Estimates, from a fitted model

Columns: ML-estimated band gap [eV]; ML-estimated static dielectric constant; ML-estimated atomic volume [Å³ per atom]; ML-estimated thermal expansion coefficient α [10⁻⁶ K⁻¹]; ML-estimated tensile modulus [GPa]
Mg0.64Mn0.36SiN2: 4.1 9.5 11.01 4.5 248
Tl$_{2}$Si$_{3}$O$_{9}$: 3.5 7.9 13.17 6.8 102
MoS$_{0.7}$Se$_{1.3}$: 1.7 13.4 19.28 9 87
La$_{6}$Mn$_{2}$Zn$_{3}$Se$_{14}$: 1.7 19.3 24.9 12 72
SrGeN$_{2}$: 3.4 14.9 14.65 8 129
GaN$_{0.95}$Sb$_{0.05}$: 2.3 10.6 12.07 4.0 256
Eu$_{2}$S$_{3}$: 1.7 15.9 22.3 14 85
ScF$_{2.9}$Cl$_{0.1}$: 8.4 7.1 16.56 -2.1 104